Estimates, from a fitted model

ML-estimated band gap [eV]
Yb0.46Nd0.54AsO4 3.9
Ag2Co3I6Cl2 2.4
Co0.1Ga0.9Sb 0.62
Ca0.15Ba2YCu2.85O6.1 1.2
Ta12Ho2Rb3N23 1.5
Zr0.95Pt0.05O2 4.5
Cmcm EuTmCu0.6Tl0.4S3 1.7
GdCa3K3Sb3As 1.0
Mn0.9Ni0.1SiO3 4.8
R-3c Fe1.97Ni0.03O3 2.1
ZnSb1.98Ta0.02O6 3.4
I4/mmm Ca2MnO2F2 4.8
YbLiCs2Cl6 4.1
Zn0.9Mg0.1SiAs2 1.8
Si0.9Sn0.1Se2 2.0
Ag2IrO3 0.59
Mg0.8Ba0.2GeO3 5.2
Cu2Zn0.84Ba0.16GeS4 2.2
P63/mmc MoGe0.06W0.94Se4 1.6
Hf0.6Ti0.4O2 3.6
Al0.9Y0.1BiO4 2.5
Mg2SbN3 2.8
C16H17NOS0.94Se0.06 2.3
F-43m InMn4N8 1.5
NdCsSiSe4 2.7
Pnma Na1.5In0.96Sn0.5O4 3.3
Rb4IrO3.68S0.32 1.2
AgGa0.54In0.46Te2 1.1
CsDy0.99Ho0.01ZnTe3 1.7
OsSb0.94Bi0.06S 0.9
RbI3 1.7
SiGe2 1.0